Neural-network predictions for known or invented materials

[ML-r2SCAN+rVV10] BaMgAsF [Fm-3m], at 300 K: 90% thermal conductivity accumulation frequency = 160 1/cm
[ML-r2SCAN] tetragonal Sr2CuMnO3S [No. 129], at 300 K: 90% thermal conductivity accumulation frequency = 370 1/cm
[ML-r2SCAN+rVV10] CaI2 [Pbca], at 300 K: 90% thermal conductivity accumulation frequency = 76 1/cm
[ML-r2SCAN] monoclinic AsGa2IrS6 [No. 15], at 300 K: 90% thermal conductivity accumulation frequency = 110 1/cm
[ML-r2SCAN+rVV10] rhombohedral Lu2CBr2 [No. 166], at 300 K: 90% thermal conductivity accumulation frequency = 132 1/cm
[ML-r2SCAN] monoclinic KRbZnO2 [No. 15], at 300 K: 90% thermal conductivity accumulation frequency = 263 1/cm
[ML-r2SCAN+rVV10] K3Rb3Ag6P4 [R-3m], at 300 K: 90% thermal conductivity accumulation frequency = 85 1/cm
[ML-r2SCAN] monoclinic Pb8RhSi2O14 [No. 5], at 300 K: 90% thermal conductivity accumulation frequency = 216 1/cm
[ML-r2SCAN] triclinic Ca4Al2OF13 [No. 2], at 300 K: 90% thermal conductivity accumulation frequency = 266 1/cm
[ML-r2SCAN+rVV10] Ga4N3As [I-42m], at 300 K: 90% thermal conductivity accumulation frequency = 167 1/cm
[ML-r2SCAN] monoclinic La2ThP2S2O5 [No. 4], at 300 K: 90% thermal conductivity accumulation frequency = 112 1/cm
[ML-r2SCAN] Na4Al3Si3O12Br [P-43n], at 300 K: 90% thermal conductivity accumulation frequency = 166 1/cm
[ML-r2SCAN] orthorhombic Sc3CuO2S3 [No. 62], at 300 K: 90% thermal conductivity accumulation frequency = 317 1/cm
[ML-r2SCAN] monoclinic Cu2MgGeSe2S2 [No. 5], at 300 K: 90% thermal conductivity accumulation frequency = 68.4 1/cm
[ML-r2SCAN+rVV10] In4SeSO4 [I41md], at 300 K: 90% thermal conductivity accumulation frequency = 153 1/cm
[ML-r2SCAN+rVV10] Ag3Hg2Ga3Te8 [P-4], at 300 K: 90% thermal conductivity accumulation frequency = 68.5 1/cm
[ML-r2SCAN+rVV10] trigonal Na2Pt(OH)6 (sodium hexahydroxyplatinate) [No. 147], at 300 K: 90% thermal conductivity accumulation frequency = 140 1/cm
[ML-r2SCAN+rVV10] orthorhombic EuF2 (europium(II) fluoride) [No. 61], at 300 K: 90% thermal conductivity accumulation frequency = 122 1/cm
[ML-r2SCAN] tetragonal PbHfO4 [No. 88], at 300 K: 90% thermal conductivity accumulation frequency = 379 1/cm
[ML-r2SCAN+U] monoclinic TlMnF4 [No. 15], at 300 K: 90% thermal conductivity accumulation frequency = 468 1/cm
[ML-r2SCAN] tetragonal MgZrIr2Sb2 [No. 122], at 300 K: 90% thermal conductivity accumulation frequency = 107 1/cm
[ML-r2SCAN] orthorhombic CsNaLaTlF8 [No. 47], at 300 K: 90% thermal conductivity accumulation frequency = 209 1/cm
[ML-r2SCAN] triclinic SrGdAgS3 [No. 2], at 300 K: 90% thermal conductivity accumulation frequency = 122 1/cm
[ML-r2SCAN+rVV10] Ra3SeTe2 [Immm], at 300 K: 90% thermal conductivity accumulation frequency = 70.6 1/cm
[ML-r2SCAN] orthorhombic LiNbSeS [No. 62], at 300 K: 90% thermal conductivity accumulation frequency = 162 1/cm
[ML-r2SCAN] rhombohedral PbMg3Mo6O16 [No. 166], at 300 K: 90% thermal conductivity accumulation frequency = 231 1/cm
[ML-r2SCAN+U] tetragonal Mg14CoCdO16 [No. 123], at 300 K: 90% thermal conductivity accumulation frequency = 296 1/cm
[ML-r2SCAN] cubic Li3OI [No. 221], at 300 K: 90% thermal conductivity accumulation frequency = 270 1/cm
[ML-r2SCAN] monoclinic CaZrF6 (calcium hexafluorozirconate) [No. 14], at 300 K: 90% thermal conductivity accumulation frequency = 316 1/cm
[ML-r2SCAN] orthorhombic CuMgSbS4 [No. 74], at 300 K: 90% thermal conductivity accumulation frequency = 109 1/cm
[ML-r2SCAN+rVV10] Tl2Zn3Co3Se8S [I41md], at 300 K: 90% thermal conductivity accumulation frequency = 116 1/cm
[ML-r2SCAN] trigonal InRhTeO6 [No. 163], at 300 K: 90% thermal conductivity accumulation frequency = 182 1/cm